Task: estimate the ML-r2SCAN+rVV10 result for a-Ge–As–Se (18 at.% Ge, 10 at.% As and 72 at.% Se) (remark: a learned potential made the glass).
Answer: E 13.3 GPa

Task: estimate the ML-r2SCAN+rVV10 result for a-SrGePbOx (Sr:Ge:Pb = 51:33:16) (remark: a learned potential made the glass).
Answer: E 50.0 GPa

Task: estimate the ML-r2SCAN+rVV10 result for amorphous Ti84Pb8Nb8 oxide (remark: a learned potential made the glass).
Answer: E 107 GPa

Q: What does ML-r2SCAN+rVV10 give for a-Fe–Te–Se (19 at.% Fe, 71 at.% Te and 10 at.% Se) (remark: a learned potential made the glass)?
A: The E is 21.9 GPa.